* RaCaV4O12 (P21/c): ML-r2SCAN effective mass of a hole (m*h) 15 m_0
* Li3CoMn3O8 (P-1, No. 2): ML-r²SCAN+U effective mass of a hole (m*h) 3.2 m_0
* Sn2Ge2O7 (P-1, No. 2): ML-r2SCAN effective mass of a hole (m*h) 6 m_0
* KZnH2F (Pnma): ML-r2SCAN effective mass of a hole (m*h) 1.4 m_0
* Ca2OsO5 (Pnma, No. 62): ML-r2SCAN effective mass of a hole (m*h) 4 m_0
* RbTl2Se2F7 (I4/mmm): ML-r2SCAN effective mass of a hole (m*h) 1.7 m_0
* Mg2Ti2XeF14 (P-1, No. 2): ML-r2SCAN effective mass of a hole (m*h) 17 m_0
* ScBi3S6 (R3, No. 146): ML-r2SCAN effective mass of a hole (m*h) 1.0 m_0
* Cs4GeSiS6 (Cm, No. 8): ML-r²SCAN+rVV10 effective mass of a hole (m*h) 6 m_0
* C16H14I2O3 (P21, No. 4): ML-r²SCAN+rVV10 effective mass of a hole (m*h) 8 m_0
* RaMg2Se3 (Immm, No. 71): ML-r²SCAN+rVV10 effective mass of a hole (m*h) 0.7 m_0
* CsScBe2Au2F13 (R3m, No. 160): ML-r2SCAN effective mass of a hole (m*h) 24 m_0
* Cs2Cr2TiSe6 (C2/m): ML-r²SCAN+rVV10 effective mass of a hole (m*h) 0.9 m_0
* BaTa2O6 (barium metatantalate) (P-31m, No. 162): ML-r2SCAN effective mass of a hole (m*h) 1.7 m_0
* NpBr2Cl3 (Imm2): ML-r²SCAN+rVV10 effective mass of a hole (m*h) 9 m_0
* RbLiHPO3 (P-1, No. 2): ML-r2SCAN effective mass of a hole (m*h) 10 m_0